ML estimates (not calculations)

At the ML-DFT-r2SCAN level, Sc3PtIn3Sn2 (space group P-62m) shows a width of hyperbolic range of 0.00 eV.

According to ML-DFT-r2SCAN, Ta5Mn6Al (space group Immm) has a width of hyperbolic range of 0.00 eV.

At the ML-DFT-r2SCAN level, BaAl3Si (space group I4mm) shows a width of hyperbolic range of 0.00 eV.

At the ML-DFT-r2SCAN level, Pt5InSn (space group P4/mmm) shows a width of hyperbolic range of 0.00 eV.

According to ML-DFT-r2SCAN, La3Ni4Ru7 (space group C2/m) has a width of hyperbolic range of 0.00 eV.

According to ML-DFT-r2SCAN, Hf2PtGa8 (space group P4/mmm) has a width of hyperbolic range of 0.00 eV.

At the ML-DFT-r2SCAN level, Mg2GeAs (space group R3m) shows a width of hyperbolic range of 0.19 eV.

At the ML-DFT-r2SCAN level, Ba2InAl4Ge3 (space group P-4m2) shows a width of hyperbolic range of 0.32 eV.

According to ML-DFT-r2SCAN, Rh4PdPt3 (space group C2/m) has a width of hyperbolic range of 0.00 eV.

According to ML-DFT-r2SCAN, CaSc4Ni3Ag5Ir3 (space group Immm) has a width of hyperbolic range of 0.00 eV.

At the ML-DFT-r2SCAN level, Ta6Ti4Co7W4 (space group P-31m) shows a width of hyperbolic range of 0.00 eV.

According to ML-DFT-r2SCAN, BiRh2CuSn (space group P-4m2) has a width of hyperbolic range of 0.00 eV.